Estimates for ideal, clean interfaces

Formula & Method & Remark & Interfacial work of separation [J m⁻²] \\
\hline
orthorhombic FeSe$_2$(001)/orthorhombic LaRhO$_3$(110) interface & ML-estimated r²SCAN+rVV10 & - & 1.56 \\
Pnma MoGe2(001) on P63mc CdS(10-10) & ML-estimated r²SCAN+rVV10 & this method failed a lab check: work of separation & 1.19 \\
hexagonal Zr(10$\bar{1}$0)/orthorhombic Ag$_2$GeS$_3$(100) interface & ML-estimated r²SCAN+rVV10 & this method failed a lab check: work of separation & 2.84 \\
orthorhombic WP$_2$(010)/zircon-type ThSiO$_4$(110) interface & ML-estimated r²SCAN+rVV10 & this method failed a lab check: work of separation & 1 \\
Ibam Ti6Ge5(010) on Pnma CoB(210) & ML-estimated r²SCAN+rVV10 & - & 2.96 \\
orthorhombic CdP$_2$(110)/tetragonal CuGaS$_2$(110) interface & ML-estimated r²SCAN+rVV10 & - & 0.69 \\
hexagonal Ta$_4$AlC$_3$(0001)/trigonal SiO$_2$(10$\bar{1}$0) interface & ML-estimated r²SCAN+rVV10 & this method failed a lab check: work of separation & 3.31 \\
cubic RuSi(110)/trirutile-type Bi$_2$MgO$_6$(110) interface & ML-estimated r²SCAN+rVV10 & - & 4.88 \\
tetragonal Mo$_2$N(100)/CrB-type TaB(111) interface & ML-estimated r²SCAN+rVV10 & - & 4.38 \\
cubic LaCd(100)/P-Ti$_3$AlC(100) interface & ML-estimated r²SCAN+rVV10 & - & 2.22 \\
Fm-3m ZrB12(111) on F-43m AlSb(111)B & ML-estimated r²SCAN+rVV10 & this method failed a lab check: work of separation & 1.76 \\
Cmcm HfGe2(010) on P-43m Cu3TaSe4(100) & ML-estimated r²SCAN+rVV10 & this method failed a lab check: work of separation & 0.86 \\
defect chalcopyrite ZnAl$_2$Te$_4$(100)/orthorhombic KAuO$_2$(010) interface & ML-estimated r²SCAN+rVV10 & - & 0.26 \\
Im-3m Na(100) on C2/m TiO(201) & ML-estimated r²SCAN+rVV10 & - & 1.03 \\
I41md TaAs(103) on Pm-3n Nb3Te(110) & ML-estimated r²SCAN+rVV10 & - & 3.54 \\
hexagonal YSi$_2$(10$\bar{1}$1)/cubic Cs$_2$GeF$_6$(111) interface & ML-estimated r²SCAN+rVV10 & this method failed a lab check: work of separation & 0.26 \\